## trigonal Nd$_2$Zr$_9$FeSe$_2$O$_8$ (space group P$\bar{3}$m1, trigonal)
ML-r2SCAN results
bulk resistivity times mean free path along the axis where the product is largest: 104 ×10⁻¹⁶ Ω m²

## monoclinic La$_3$Hf$_4$Al (space group Cm, monoclinic)
ML-r2SCAN results
bulk resistivity times mean free path along the axis where the product is largest: 36 ×10⁻¹⁶ Ω m²

## orthorhombic InRh$_5$Al$_6$ (space group Immm, orthorhombic)
ML-r2SCAN results
bulk resistivity times mean free path along the axis where the product is largest: 23 ×10⁻¹⁶ Ω m²

## triclinic Mg$_8$Al$_4$Cu$_7$ (space group P1, triclinic)
ML-r2SCAN results
bulk resistivity times mean free path along the axis where the product is largest: 21 ×10⁻¹⁶ Ω m²

## orthorhombic In$_2$Ga$_2$Ag$_2$RhAu (space group Pmm2, orthorhombic)
ML-r2SCAN results
bulk resistivity times mean free path along the axis where the product is largest: 20 ×10⁻¹⁶ Ω m²

## Sc3AlZn2Cu7Ni3Pd2 (space group P4/mmm)
ML-r2SCAN results
bulk resistivity times mean free path along the axis where the product is largest: 18 ×10⁻¹⁶ Ω m²

## Zr6CoSn2 (space group P-62m)
ML-r2SCAN results
bulk resistivity times mean free path along the axis where the product is largest: 34 ×10⁻¹⁶ Ω m²

## monoclinic Y$_2$AgGe$_2$ (space group C2/m, monoclinic)
ML-r2SCAN results
bulk resistivity times mean free path along the axis where the product is largest: 42 ×10⁻¹⁶ Ω m²

## tetragonal Y$_3$MgNi$_2$ (space group P4/mmm, tetragonal)
ML-r2SCAN results
bulk resistivity times mean free path along the axis where the product is largest: 16 ×10⁻¹⁶ Ω m²

## orthorhombic Sc$_3$FrS$_2$ (space group Fddd, orthorhombic)
ML-r2SCAN results
bulk resistivity times mean free path along the axis where the product is largest: 78 ×10⁻¹⁶ Ω m²

## hexagonal Sc$_2$Sn (space group P$\bar{6}$2m, hexagonal)
ML-r2SCAN results
bulk resistivity times mean free path along the axis where the product is largest: 63 ×10⁻¹⁶ Ω m²

## Sc2RhGa3 (space group P63/mmc)
ML-r2SCAN results
bulk resistivity times mean free path along the axis where the product is largest: 51 ×10⁻¹⁶ Ω m²